| Formula | Space group | Theory | Remark | Static dielectric constant |
|---|---|---|---|---|
| Li2Sn2As3Ga | C2 | ML-r2SCAN and r2SCAN+rVV10 | - | 16.3 |
| amorphous La0.81Ba0.14Zr0.05O0.4N0.71 | - | ML-DFT-r2SCAN | a learned potential made the glass | 26.7 |